Estimates for ideal, clean interfaces

Formula, Functional, Remark, Work of separation [J/m²]
I-4 Ti3Ge(101) on P63/mmc Ti(10-11), surrogate r²SCAN+rVV10, -, 3.9
Cu (111)/monazite-type LaPO4 (010) stack, surrogate r²SCAN+rVV10, this method failed a lab check: a work of adhesion's change between two substrates, 0.6
rhombohedral CuFeO2 (01-12)/tetragonal InGaAs2 (100) [zincblende (110)], surrogate r²SCAN+rVV10, -, 0.6
tetragonal Sn (100)/cubic PbS (110), surrogate r²SCAN+rVV10, this method failed a lab check: work of separation, 0.6
cubic Pt (100)/tetragonal TiGa3 (112), surrogate r²SCAN+rVV10, -, 4.5
cubic Au (100)/cubic Nb3Ge (100), surrogate r²SCAN+rVV10, -, 3.6
Os(0001) on ZnO(11−20) (wurtzite structure), surrogate r²SCAN+rVV10, this method failed a lab check: a work of adhesion's change between two substrates, 1.9
La (001)/Ga2O3 (11−20) (corundum type) stack, surrogate r²SCAN+rVV10, this method failed a lab check: a work of adhesion's change between two substrates, 3